Estimated by a model fitted to DFT

Crystal  Space group  Case  Theory  Remark  Result
monoclinic zirconium oxide  P2_1/c  H_i-Cl_i associate  ML-estimated HSE06 hybrid DFT  shallow levels aren't counted  (0/1+) defect level above the top of the valence band 3.17 eV
wurtzite AlN  P63mc  Lu on Al's site next to P on Al's site  estimated HSE06 hybrid DFT  -  binding energy E_b (positive if bound) for neutral defects 0.6 eV
fluorite-type nickel disilicide  -  diffusion of Si-site Sb via Si vacancies  ML-r2SCAN meta-GGA  -  migration barrier 1.76 eV
alpha-aluminium oxide  -  Sn_Al-Ge_Al associate  estimated HSE06 hybrid DFT  -  binding energy E_b (positive if bound) for neutral defects 1.45 eV
zinc(II) oxide  -  Li_i-Nb_Zn associate  surrogate HSE06 hybrid DFT  -  binding energy E_b (positive if bound) for Nb_Zn[1+] + Li_i[1+] → (Nb_Zn–Li_i)[2+] -0.47 eV
monoclinic gallia  -  Sn_Ga-Mo_Ga associate  estimated HSE06 hybrid DFT  shallow levels aren't counted  (2+/3+) defect level below the bottom of the conduction band 2.47 eV
germanium  -  H_i-C_i associate  ML-HSE06 hybrid DFT  -  binding energy E_b (positive if bound) for C_i[1−] + H_i[1+] → (C_i–H_i)[0] 2.3 eV
3C-silicon carbide  -  diffusion of Si-site Nb via Si vacancies, q=-2  ML-estimated r2SCAN meta-GGA  -  migration barrier 3.78 eV
baddeleyite-type hafnium dioxide  -  Ni_i-F_O associate  ML-HSE06 hybrid DFT  shallow levels aren't counted  (1+/2+) defect level above the top of the valence band 2.94 eV
ordered ferroelectric HZO  -  diffusion of interstitial Mg, q=0  ML-predicted r2SCAN meta-GGA  -  migration barrier 1.77 eV
magnesia  -  diffusion of Mg-site K via Mg vacancies, q=-3  ML-HSE06 hybrid DFT  -  migration barrier 2.4 eV
bixbyite indium sesquioxide  Ia-3  O_In-Mg_In associate  ML-HSE06 hybrid DFT  shallow levels aren't counted  (0/1+) defect level below the bottom of the conduction band 1.38 eV